Estimates, from a fitted model

Meanwhile, the ML-estimated band gap of Ca6Si5Br12NCl is 3.0 electronvolts.

The room-temperature ML-estimated forbidden gap of lithium aluminum disulfide (Pna2_1) comes to 5.0 eV.